| Crystal | Method | Work per unit area to rigidly separate the interface [J/m²] |
|---|---|---|
| α-In2Se3 monolayer (octahedral In down) contacted by Ir(111) | ML-r2SCAN+rVV10 | 1.6 |
| PdS2 monolayer contacted by RhTe2 | ML-r2SCAN+rVV10 | 0.3 |
| phosphorene monolayer contacted by Ru(10-11) | ML-r2SCAN+rVV10 | 4.9 |
| monolayer GaS on VS2 | ML-r2SCAN+rVV10 | 0.3 |